Machine-learning estimates, not calculations

compound & space group & case & method & remark & result \\
\hline
4H-SiC & - & complex of an Ag atom occupying a Si site and a C interstitial & ML-HSE06 & shallow levels aren't counted & 0/-1 level relative to the VBM 1.67 eV \\
monoclinic HfO2 & P21/c & P at a site normally held by Hf adjacent to a single N interstitial & ML-HSE06 & shallow levels aren't counted & thermodynamic +2/0 level above the valence band 2.3 eV \\
C & Fd-3m & interstitial Ni beside a Ca_C substitution & ML-HSE06 & shallow levels aren't counted & ε(-1/-2) − E_V 4.79 eV \\
orthorhombic Si2N2O & - & vacancy of O next to interstitial H & estimated HSE06 & shallow levels aren't counted & transition level above valence band (0/-1) 4.08 eV \\
wurtzite GaN & - & nearest-neighbor pair of a vacancy on the Ga site and a W_Ga substitution & ML-HSE06 & shallow levels aren't counted & E(-1/-2) − E_VBM 3.02 eV \\
α-Al2O3 & - & Mn substituting for Al adjacent to the Li_Al substitutional defect & ML-HSE06 & shallow levels aren't counted & ε(+2/+1) − E_V 0.28 eV \\
α-quartz SiO2 & - & interstitial Na next to interstitial Na & ML-estimated HSE06 & shallow levels aren't counted & +2/0 thermodynamic level (from VBM) 5.13 eV \\
rutile SnO2 & P42/mnm & complex of Fe at a Sn site and Si replacing an O atom & surrogate HSE06 & shallow levels aren't counted & transition level above valence band (+1/0) 2.43 eV \\
beta-Si3N4 & - & N vacancy beside a Re atom occupying a Si site & estimated HSE06 & shallow levels aren't counted & transition level above valence band (0/-1) 3.17 eV \\
Hf0.5Zr0.5O2 in hafnia's polar orthorhombic form, with Hf and Zr in alternate (001) planes & - & B occupying one Zr site paired with Sc at a site normally held by Hf at nearest-neighbour distance & ML-HSE06 & shallow levels aren't counted & ε(0/-2) referenced to the valence band edge 1.48 eV \\
diamond-cubic Ge & - & Cu interstitial and substitutional Ca on the Ge site on neighbouring sites & ML-estimated HSE06 & shallow levels aren't counted & transition level above valence band (+1/-1) 0.16 eV \\
wurtzite AlN & - & complex of a lithium atom occupying an aluminum site and strontium at an aluminum site & ML-estimated HSE06 & shallow levels aren't counted & transition level above valence band (0/-1) 1.72 eV \\
monoclinic Ga2O3 & - & substitutional Sr on the Ga site with a single O atom replacing Ga as its nearest neighbour & ML-estimated HSE06 & shallow levels aren't counted & transition level for +1/0 relative to the VBM 1.31 eV \\
zinc-blende InP & F-43m & As on In's site next to C on P's site & ML-HSE06 & shallow levels aren't counted & position of the +1/0 level above the VBM 0.98 eV \\
diamond cubic Si & Fd-3m & substitutional Te on the Si site directly beside the Pd_Si substitutional defect & estimated HSE06 & shallow levels aren't counted & ε(+1/0) − E_V 0.69 eV \\
monoclinic ZrO2 & - & complex of a vacancy on the O sublattice and Be at a site normally held by Zr at nearest-neighbour separation & estimated HSE06 & shallow levels aren't counted & transition level above valence band (0/-1) 4.55 eV \\